Surrogate-model predictions

| Compound | Symmetry | System | Method | Remark | Result |
|---|---|---|---|---|---|
| Al2O3 | C2/m, no. 12 | oxygen-vacancy-assisted migration of oxygen-site bromine, θ-phase, 1+ charge state | ML-estimated r2SCAN meta-GGA | - | migration barrier 4.06 eV |
| h-BN | P6_3/mmc, no. 194 | Ca(B)-Be(B) complex | estimated HSE06 hybrid DFT | shallow levels aren't counted | (+/0) CTL below the CBM 4.87 eV |
| zincblende SiC | - | Zn(C)-P(Si) complex | surrogate HSE06 hybrid DFT | - | pairing energy (Fermi level at the conduction band minimum, positive if bound) 1.88 eV |
| baddeleyite-type HfO2 | - | C(i)-Te(O) complex | ML-HSE06 hybrid DFT | - | pairing energy (Te(O)⁰ + C(i)⁴⁺ → (Te(O)–C(i))⁴⁺, positive if bound) 1.08 eV |
| wurtzite GaN | P63mc | Zn on Ga's site next to Zr on Ga's site | ML-predicted HSE06 hybrid DFT | - | pairing energy (Zn(Ga)⁻ + Zr(Ga)⁺ → (Zn(Ga)–Zr(Ga))⁰, positive if bound) 0.57 eV |